Estimates for ideal, clean interfaces

Compound, Theory, Remark, Result
YSb(100)/MoN(10-10), ML-predicted r²SCAN+rVV10, -, work of interfacial separation 1.7 J/m²
P213 RhSi(100) on P4/mmm NbIr(100), ML-predicted r²SCAN+rVV10, -, work of interfacial separation 4 J/m²
TaN(11-20) (P-62m)/YSe(100), ML-predicted r²SCAN+rVV10, -, work of interfacial separation 2.6 J/m²
Ru7B3(0001)/V2O5(001), ML-predicted r²SCAN+rVV10, this method failed a lab check: work of separation, work of interfacial separation 2 J/m²
K2S(110)/LaYO3(100), ML-predicted r²SCAN+rVV10, -, work of interfacial separation 0.7 J/m²
Na(110) on MgWO4(010) (wolframite structure), ML-predicted r²SCAN+rVV10, this method failed a lab check: a work of adhesion's change between two substrates, work of separation (WoS) 0.6 J/m²
P63/mmc MnTe(10-10) on P42/ncm AuBr(001), ML-predicted r²SCAN+rVV10, -, work of interfacial separation 0.2 J/m²
Mo5Si3(100)/Ir(111), ML-predicted r²SCAN+rVV10, -, work of interfacial separation 5 J/m²
NbAu2(10-11)/AgSbF6(110), ML-predicted r²SCAN+rVV10, this method failed a lab check: work of separation, work of interfacial separation 1.4 J/m²
Cmc21 MoP2(010) on I41/amd Sn(100), ML-predicted r²SCAN+rVV10, -, work of interfacial separation 1.1 J/m²
NbSe2(0001)/Bi(01-15), ML-predicted r²SCAN+rVV10, -, work of interfacial separation 0.5 J/m²
TaC(100)/InSb(110), ML-predicted r²SCAN+rVV10, this method failed a lab check: work of separation, work of interfacial separation 0.8 J/m²
V5Si3(110)/Th(111), ML-predicted r²SCAN+rVV10, -, work of interfacial separation 3.3 J/m²
TaNi2(001)/V2AlC(10-10), ML-predicted r²SCAN+rVV10, -, work of interfacial separation 2.8 J/m²
Pb(111) on Ti-ended Ti2GaC(0001) (211 MAX structure), ML-predicted r²SCAN+rVV10, "this method has passed no lab check, and failed one on pairs that react", work of separation (WoS) 2.8 J/m²
TaN(10-10) (P-62m)/WB2(0001), ML-predicted r²SCAN+rVV10, -, work of interfacial separation 5.3 J/m²
Rb2PtS2(013)/AlAs(110), ML-predicted r²SCAN+rVV10, -, work of interfacial separation 0.6 J/m²
Fm-3m TiC(100) on P63/mmc Hf2S(0001), ML-predicted r²SCAN+rVV10, -, work of interfacial separation 3.8 J/m²
CoSn2(110)/ThTe(100), ML-predicted r²SCAN+rVV10, -, work of interfacial separation 3.4 J/m²
ZrRh3(100)/cubic TaN(100), ML-predicted r²SCAN+rVV10, -, work of interfacial separation 4 J/m²
Im-3m Li(110) on Pnma Ca3SiO(001), ML-predicted r²SCAN+rVV10, this method failed a lab check: work of separation, work of interfacial separation 0.8 J/m²
Pb(001)/NaTaO3(120), ML-predicted r²SCAN+rVV10, this method failed a lab check: a work of adhesion's change between two substrates, work of separation (WoS) 0.4 J/m²
SrRuO3(010)/La2Sn2O7(100), ML-predicted r²SCAN+rVV10, this method failed a lab check: work of separation, work of interfacial separation 2 J/m²
CuAl(001)/BaMoO3(110), ML-predicted r²SCAN+rVV10, -, work of interfacial separation 1.7 J/m²
P6222 NbSi2(0001) on Pm-3m ZrRu(100), ML-predicted r²SCAN+rVV10, -, work of interfacial separation 4.9 J/m²
CaBr2(100)/BaS(100), ML-predicted r²SCAN+rVV10, -, work of interfacial separation 0.4 J/m²
HfRu(100)/IrO2(100), ML-predicted r²SCAN+rVV10, -, work of interfacial separation 5.8 J/m²
P6/mmm YB2(10-11) on Fm-3m ZrN(100), ML-predicted r²SCAN+rVV10, -, work of interfacial separation 1.9 J/m²
Pnma BaCO3(101) on P4/nmm BiOBr(001), ML-predicted r²SCAN+rVV10, -, work of interfacial separation 0.2 J/m²
AgAlS2(101)/ZnSnP2(100), ML-predicted r²SCAN+rVV10, -, work of interfacial separation 0.6 J/m²
Ir4Si5(001)/SrS(100), ML-predicted r²SCAN+rVV10, this method failed a lab check: work of separation, work of interfacial separation 0.9 J/m²
Fm-3m Al(110) on P63/mmc ScTe(10-10), ML-predicted r²SCAN+rVV10, -, work of interfacial separation 0.5 J/m²